Learned estimates of DFT results (not calculations)

[ML-DFT-r2SCAN] Sn9S8 [P1]: hole density of states mass = 1.12 m_e
[ML-DFT-r2SCAN] lutetium scandium aluminum selenide LuSc2AlSe6 [P-1]: hole density of states mass = 0.92 m_e
[ML-r²SCAN+rVV10] potassium lutetium neptunium sulfide K4LuNp3S8 [R-3m]: hole density of states mass = 1.77 m_e
[ML-r²SCAN+rVV10] Ge24H30Cl2P2O6 [P-1]: hole density of states mass = 3.09 m_e
[ML-r²SCAN+rVV10] barium magnesium oxide BaMgO2 [P2_1/c]: hole density of states mass = 5.4 m_e
[ML-DFT-r2SCAN] KV2AsO8 [Pnma]: hole density of states mass = 9.5 m_e
[ML-DFT-r2SCAN] LiBeP3O9 [P2_12_12_1]: hole density of states mass = 13.1 m_e
[ML-DFT-r2SCAN] C10H21NO7 [P2_1]: hole density of states mass = 10.2 m_e
[ML-r²SCAN+rVV10] cesium gallium phosphide CsGaP [P2_1/c]: hole density of states mass = 2.01 m_e
[ML-DFT-r2SCAN] LiVO2(BrO3)2 [P2_1/c]: hole density of states mass = 10.5 m_e
[ML-r²SCAN+rVV10] mercury gold chloride HgAuCl3 [I4/mmm]: hole density of states mass = 2.92 m_e
[ML-r²SCAN+rVV10] Cs5NaZrPt2I14 [P-1]: hole density of states mass = 5.3 m_e
[ML-DFT-r2SCAN] zinc phosphide Zn7P10 [Fdd2]: hole density of states mass = 2.29 m_e
[ML-r²SCAN+U] titanium manganese tin oxide TiMnSn6O18 [C222_1]: hole density of states mass = 3.83 m_e
[ML-DFT-r2SCAN] potassium thallium tin chloride KTlSnCl6 [P-31c]: hole density of states mass = 7.0 m_e
[ML-r²SCAN+rVV10] C5H4O2Ta4 [Pc]: hole density of states mass = 2.79 m_e